Estimates for ideal, clean interfaces

| Compound | Theory | Remark | Work of separation W$_{sep}$ [J m-2] |
|---|---|---|---|
| cubic Cu$_{3}$Au (111)/tetragonal MoSi$_{2}$ (110) | ML-estimated r2SCAN+rVV10 | - | 3.21 |
| Sc (0001) in contact with LiCl (001) | ML-estimated r2SCAN+rVV10 | this method failed a lab check: a work of adhesion's change between two substrates | 0.58 |
| Fm-3m LaTe(100) on P63/mmc Ti2AlN(10-10) | ML-estimated r2SCAN+rVV10 | - | 0.99 |
| P63/mmc Ru(0001) on Pm-3m VIr3(110) | ML-estimated r2SCAN+rVV10 | - | 5.09 |
| cubic MgAg (110)/trigonal MgCl$_{2}$ (0001) | ML-estimated r2SCAN+rVV10 | this method failed a lab check: work of separation | 0.2 |
| monoclinic ZrTe$_{3}$ (10$\bar{1}$)/monoclinic Ga$_{2}$Se$_{3}$ (010) | ML-estimated r2SCAN+rVV10 | this method failed a lab check: work of separation | 0.55 |
| Cmcm SrSn(010) on Pm-3m HoTl(111) | ML-estimated r2SCAN+rVV10 | - | 1.23 |
| Mo (110) in contact with TeO$_{2}$ (101) | ML-estimated r2SCAN+rVV10 | this method failed a lab check: a work of adhesion's change between two substrates | 2.96 |
| Pm-3m PrB6(111) on Fm-3m Yb(111) | ML-estimated r2SCAN+rVV10 | - | 1.96 |
| cubic Nb$_{3}$Ge (100)/rhombohedral RbSmSe$_{2}$ (0001) | ML-estimated r2SCAN+rVV10 | this method failed a lab check: work of separation | 0.43 |
| rock-salt ThP (100)/pyrite-type PdAs$_{2}$ (100) | ML-estimated r2SCAN+rVV10 | - | 1.79 |
| Mo(110) on V2C(111) (ζ-Fe2N structure) | ML-estimated r2SCAN+rVV10 | this method has passed no lab check, and failed one on pairs that react | 4.52 |
| TaN (10$\bar{1}$0) (P$\bar{6}$m2)/cubic YB$_{6}$ (110) | ML-estimated r2SCAN+rVV10 | - | 2.97 |
| P63/mmc Co(10-10) on Fm-3m Au(111) | ML-estimated r2SCAN+rVV10 | - | 3.11 |
| Pt (001) in contact with graphite-structured C (0001) | ML-estimated r2SCAN+rVV10 | this method failed its lab check | 0.55 |
| trigonal Ta$_{2}$C (0001)/perovskite GdScO$_{3}$ (110) | ML-estimated r2SCAN+rVV10 | this method failed a lab check: work of separation | 2.22 |
| hexagonal Tc (10$\bar{1}$1)/cubic HfN (100) | ML-estimated r2SCAN+rVV10 | - | 3.6 |
| monoclinic HfTe$_{3}$ (001)/tetragonal AgInS$_{2}$ (110) | ML-estimated r2SCAN+rVV10 | this method failed a lab check: work of separation | 0.27 |
| α2-Ti$_{3}$Al (0001)/cubic LaPt$_{2}$ (111) | ML-estimated r2SCAN+rVV10 | - | 3.5 |
| P42/mnm TaO2(101) on I-42d SiO2(101) | ML-estimated r2SCAN+rVV10 | this method failed a lab check: work of separation | 2.7 |
| Pm-3m YPd3(111) on Pm-3m Ti3AlN(111) | ML-estimated r2SCAN+rVV10 | - | 3.8 |
| CuAu (101) in contact with ZrSiO$_{4}$ (101) | ML-estimated r2SCAN+rVV10 | this method failed a lab check: a work of adhesion's change between two substrates | 1 |
| pyrochlore Bi$_{2}$Ru$_{2}$O$_{7}$ (111)/A15 Nb$_{3}$Te (111) | ML-estimated r2SCAN+rVV10 | - | 4.34 |
| hexagonal Pm (0001)/tetragonal LaOF (101) | ML-estimated r2SCAN+rVV10 | this method failed a lab check: work of separation | 1.17 |